A fitted model's guesses for possibly hypothetical materials.

With ML-r²SCAN, we obtain for a La5V3(1 0 0) slab (space group I4/mcm, no. 140) an average surface stress (fxx + fyy)/2 (positive in tension) of 0.69 N/m.

With ML-r²SCAN, we obtain for a plumbous fluoride(1 1 1) slab (space group Pa-3, no. 205) an average surface stress (fxx + fyy)/2 (positive in tension) of 0.60 N/m.

Calculations on a V2Mo8Al(2 0 -1) slab (space group C2/m, no. 12) with ML-r²SCAN yield an average surface stress (fxx + fyy)/2 (positive in tension) of 2.49 N/m.

With ML-r²SCAN, we obtain for an YNiZn4Ge2(10-11) slab (space group R-3m, no. 166) an average surface stress (fxx + fyy)/2 (positive in tension) of 0.94 N/m.

Calculations on the (01-11) surface of Cs3LiMo2O8 (space group P-3m1) with ML-r²SCAN yield an average surface stress (fxx + fyy)/2 (positive in tension) of 0.21 N/m.

Calculations on the (130) surface of Ba2ZnSb2 (space group Ibam) with ML-r2SCAN+rVV10 yield an average surface stress (fxx + fyy)/2 (positive in tension) of 0.40 N/m.

Calculations on a dititanium trioxide(1 0 -1) slab (space group C2/m, no. 12) with ML-r²SCAN yield an average surface stress (fxx + fyy)/2 (positive in tension) of 1.96 N/m.

Calculations on a SnPO4(1 1 0) slab (space group Pnma, no. 62) with ML-r2SCAN+U yield an average surface stress (fxx + fyy)/2 (positive in tension) of 0.42 N/m.

With ML-r²SCAN, we obtain for a Mg9In2Al(0 0 1) slab (space group P4/mmm, no. 123) an average surface stress (fxx + fyy)/2 (positive in tension) of 0.86 N/m.

Calculations on a Ca2Pt(OH)8(0 1 0) slab (space group P2_1/c, no. 14) with ML-r²SCAN yield an average surface stress (fxx + fyy)/2 (positive in tension) of 0.31 N/m.

With ML-r²SCAN, we obtain for a Ca2PuO4(1 1 0) slab (space group Fd-3m, no. 227) an average surface stress (fxx + fyy)/2 (positive in tension) of -0.14 N/m.

With ML-r²SCAN, we obtain for a Sr2AgB3(0 0 1) slab (space group Fmmm, no. 69) an average surface stress (fxx + fyy)/2 (positive in tension) of 0.44 N/m.

With ML-r²SCAN, we obtain for the (211) surface of RhOs4 (space group Im-3m) an average surface stress (fxx + fyy)/2 (positive in tension) of 3.70 N/m.

Calculations on a EuIr2Si2(1 0 3) slab (space group I4/mmm, no. 139) with ML-r²SCAN yield an average surface stress (fxx + fyy)/2 (positive in tension) of -0.06 N/m.

With ML-r²SCAN, we obtain for a Ni3Cu4(1 0 0) slab (space group C2/m, no. 12) an average surface stress (fxx + fyy)/2 (positive in tension) of 1.74 N/m.

With ML-r²SCAN, we obtain for a bcc elemental tantalum(3 2 1) slab an average surface stress (fxx + fyy)/2 (positive in tension) of 2.37 N/m.